Within ML-DFT (r2SCAN), the (110) surface of V3S in Pm-3n is found to have a mean of the two principal surface stresses (tension positive) of 1.9 N/m.